Machine-learning estimates, not calculations

As_i(0) in 4H-SiC was studied in estimated r2SCAN, where its migration barrier equals 1.67 eV.